Estimates for ideal, clean interfaces

With ML-predicted r2SCAN+rVV10, we obtain for hexagonal ScTe(10-10) covered by cubic YbPd(111) an ideal work of separation of 1.3 J m⁻².

Calculations on cubic Na2O(111) covered by hexagonal Na3P(10-10) with ML-predicted r2SCAN+rVV10 yield an ideal work of separation of 0.4 J m⁻².

Calculations on tetragonal Cu2ZnSnS4(100) covered by TaN(10-10) [P-6m2] with ML-predicted r2SCAN+rVV10 (remark: this method failed a lab check: work of separation) yield an ideal work of separation of 0.6 J m⁻².

With ML-predicted r2SCAN+rVV10, we obtain for cubic GaP(110) covered by cubic BP(110) an ideal work of separation of 1.7 J m⁻².

With ML-predicted r2SCAN+rVV10, we obtain for orthorhombic Sr2GeSe4(100) covered by cubic NdZn(110) (remark: this method failed a lab check: work of separation) an ideal work of separation of 1.4 J m⁻².

With ML-predicted r2SCAN+rVV10, we obtain for rhombohedral Bi2GeTe4(0001) covered by cubic Nb3Sn(100) (remark: this method failed a lab check: work of separation) an ideal work of separation of 2.1 J m⁻².

With ML-predicted r2SCAN+rVV10, we obtain for orthorhombic CuSe2(010) covered by orthorhombic ScGe(010) an ideal work of separation of 1.8 J m⁻².

With ML-predicted r2SCAN+rVV10, we obtain for Pcca BiGaO3(100) on Pbcm TlF(100) an ideal work of separation of 0.3 J m⁻².

With ML-predicted r2SCAN+rVV10, we obtain for orthorhombic LaYO3(100) covered by rhombohedral CsGeI3(11-20) an ideal work of separation of 0.5 J m⁻².

With ML-predicted r2SCAN+rVV10, we obtain for tetragonal Ba2Nb5O9(001) covered by cubic TiIr3(100) an ideal work of separation of 2 J m⁻².

Calculations on cubic SrTl(110) covered by cubic Au(100) with ML-predicted r2SCAN+rVV10 yield an ideal work of separation of 2.3 J m⁻².

With ML-predicted r2SCAN+rVV10, we obtain for cubic Ca(111) covered by rhombohedral Ti8C5(0001) an ideal work of separation of 2.6 J m⁻².

With ML-predicted r2SCAN+rVV10, we obtain for cubic CoSi(100) covered by cubic SrPd2(100) an ideal work of separation of 2.5 J m⁻².

Calculations on P4/mmm Ba2Nb5O9(001) on P63/mmc Cd(0001) with ML-predicted r2SCAN+rVV10 yield an ideal work of separation of 0.9 J m⁻².

With ML-predicted r2SCAN+rVV10, we obtain for P63/mmc Hf2S(10-12) on Pm-3m ZrRu(100) an ideal work of separation of 5 J m⁻².

Calculations on hexagonal MoSe2(0001) covered by hexagonal CdSe(0001)A with ML-predicted r2SCAN+rVV10 yield an ideal work of separation of 0.3 J m⁻².

With ML-predicted r2SCAN+rVV10, we obtain for tetragonal Ca4P2O(101) covered by hexagonal Ti2GaN(0001) (remark: this method failed a lab check: work of separation) an ideal work of separation of 1.9 J m⁻².

Calculations on orthorhombic YGe3(010) covered by cubic Al(111) with ML-predicted r2SCAN+rVV10 yield an ideal work of separation of 1.9 J m⁻².

Calculations on cubic BaMoO3(111) covered by hexagonal Pt2Ge(11-21) with ML-predicted r2SCAN+rVV10 yield an ideal work of separation of 3.1 J m⁻².

With ML-predicted r2SCAN+rVV10, we obtain for orthorhombic ZrSi2(021) covered by orthorhombic NiB(010) an ideal work of separation of 2.9 J m⁻².

Calculations on cubic PbTe(110) covered by tetragonal Zr2Ni(110) with ML-predicted r2SCAN+rVV10 (remark: this method failed a lab check: work of separation) yield an ideal work of separation of 2.1 J m⁻².

With ML-predicted r2SCAN+rVV10, we obtain for tetragonal NbAs(101) covered by cubic Cu(100) an ideal work of separation of 2.7 J m⁻².

With ML-predicted r2SCAN+rVV10, we obtain for hexagonal LaCu2(10-11) covered by tetragonal TaNi2(001) an ideal work of separation of 3.2 J m⁻².

Calculations on Mg-ended KMgF3(001) with a Ta(110) overlayer with ML-predicted r2SCAN+rVV10 (remark: this method failed a lab check: a work of adhesion's change between two substrates) yield an ideal work of separation of 0.6 J m⁻².